Q: What does ML-r2SCAN+rVV10 give for Y4Co9Ag3Bi2S18 (No. 123)?
A: The bulk modulus B is 85 GPa.

Task: estimate the ML-r2SCAN result for Cs3CaZn2F9 (No. 12).
Answer: me* 0.50 m_e

Task: estimate the ML-r2SCAN result for the (21-30) face of V3Se4 (No. 176).
Answer: γ_surf 0.61 J m-2

Task: estimate the ML-HSE06 result for Rb5Hf2F13 (No. 12).
Answer: estimated energy gap 8.54 eV

Q: What does ML-r2SCAN+rVV10 with HSE06 band edges give for monolayer MoSSe (S side down)/In(101) (remark: this method failed a lab check)?
A: The n-type barrier height is 0.18 eV.

Q: What does ML-r2SCAN with HSE06 band edges give for antisite indium on the nitrogen sublattice (In_N) in Ni2InSbN4 (No. 31) (remark: further charges may be stable)?
A: The (0/−1) CTL above the VBM is 1.32 eV.

Task: estimate the ML-r2SCAN result for S0.65P0.35 glass (remark: a learned potential made the glass).
Answer: DC dielectric constant 6.71

Q: What does ML-r2SCAN+rVV10 give for La2Sn2O7 (No. 12)?
A: The ΔEf is -2.68 eV/atom.

Task: estimate the ML-r2SCAN result for Zn9Co3B2Au4 (Imm2).
Answer: ωp 3.29 eV

Q: What does an ML model of a dielectric-dependent hybrid+SOC give for β-Al0.25In0.25Ga1.5O3/β-Al1.25Ga0.75O3 on β-Ga2O3(001) (remark: this method failed a lab check)?
A: The valence band lineup (β-Al0.25In0.25Ga1.5O3 measured from β-Al1.25Ga0.75O3) is 0.20 eV.

Q: What does ML-r2SCAN+rVV10 give for Fe2P-type BaI2?
A: The effective mass of holes is 1.30 m_e.

Task: estimate the ML-r2SCAN+rVV10 result for P42/mnm SnO2(101) on P-6m2 MoP(10-10), fit 3 (remark: this method failed a lab check).
Answer: work of separation W_sep 1.81 J m-2

Q: What does ML-r2SCAN+rVV10 give for Sc3AlBi4Br6Cl18 (Pmm2)?
A: The me* is 2.8 m_e.

Task: estimate the ML-r2SCAN result for Ca2Be2Si4Rh2WAu2 (No. 115).
Answer: estimated energy gap 0.00 eV

Task: estimate the ML-r2SCAN result for Y3Hf3Zn4Fe2 (No. 44).
Answer: ΔEf -0.15 eV/atom

Task: estimate the ML-r2SCAN with HSE06's shift result for La0.66Hf0.3Zr0.04O1.67 glass (remark: a learned potential made the glass; this method failed a lab check).
Answer: estimated Tauc gap 5.23 eV